Surrogate-model predictions for possibly hypothetical materials (not calculations).

CsNa3LiB12H15 in I-4m2 by ML-DFT-r2SCAN -> electron effective mass m* 0.68 m₀
Ba3Sc2MoO9 in P-3m1 by ML-DFT-r2SCAN -> electron effective mass m* 1.37 m₀
Rb6CaH3Br4Cl2 in P1 by ML-r2SCAN+rVV10 -> electron effective mass m* 1.27 m₀
DyInGe2O6 in P2_1 by ML-r2SCAN+U -> electron effective mass m* 1.11 m₀
Ni2H36C15Se5N16O4 in P1 by ML-r2SCAN+rVV10 -> electron effective mass m* 10.5 m₀
Rb5GaSe4 in P2/m by ML-DFT-r2SCAN -> electron effective mass m* 0.34 m₀
K2NaGaAs2 in Ibam by ML-r2SCAN+rVV10 -> electron effective mass m* 0.202 m₀
MgGa2GeN4 in I-42m, carriers: electrons by ML-HSE06 with spin-orbit coupling where it matters, over all directions -> electron effective mass m* 0.233 m₀
Sr(AsF6)F in P-1 by ML-DFT-r2SCAN -> electron effective mass m* 0.97 m₀
SrMnF4 in P-43m by ML-r2SCAN+U -> electron effective mass m* 0.56 m₀
Th2AsSeN in P3m1 by ML-HSE06 with spin-orbit coupling where it matters, over all directions -> electron effective mass m* 0.50 m₀
Mg4NiO6 in R-3c by ML-r2SCAN+U -> electron effective mass m* 2.14 m₀
Rb2TeI6 in Fm-3m by ML-r2SCAN+rVV10 -> electron effective mass m* 0.29 m₀
Cs3AmCo2O6 in P-3m1 by ML-DFT-r2SCAN -> electron effective mass m* 11.5 m₀
SrCaZn2H8 in P2/c by ML-DFT-r2SCAN -> electron effective mass m* 0.70 m₀
CaNi(SO4)2 in R-3 by ML-r2SCAN+U -> electron effective mass m* 28 m₀